These calculated values have been blurred a little, so none is exact.

According to approximate r2SCAN meta-GGA, the (0/2−) level relative to the valence band maximum for the F_O-N_O associate in hafnon (HfSiO4) (remark: the host may rearrange around F_O–N_O(-2)) equals 5.1 eV.
Using approximate HSE06 hybrid DFT, we find that the (2−/3−) level relative to the valence band maximum for Mg on Si's site next to Mg on Si's site in 4H-SiC (P63mc) (remark: Mg_Si–Mg_Si can rearrange into a lower defect) is about 1.26 eV.
The (3+/+) level relative to the valence band maximum that approximate r2SCAN meta-GGA assigns to the C_O-Ti_Al associate in corundum (Al2O3) is about 1.20 eV.
For the Al_Hf-H_i associate in monoclinic HfO2 (P21/c), we find the approximate HSE06 hybrid DFT (0/2−) level relative to the valence band maximum to be 3.90 eV.
Note on a V_O center in periclase (MgO): (+/0) level relative to the valence band maximum with approximate r2SCAN meta-GGA is about 2.41 eV.
